Surrogate-model predictions

Crystal, Theory, Work of separation per unit area [J/m²]
R-3m KPrS2(0001)/Pmmm KAuO2(011) interface, ML-r²SCAN+rVV10, 0.37
Pnma IrSi(010)/P6_3/mmc Sr(10-11) interface, ML-r²SCAN+rVV10, 2.8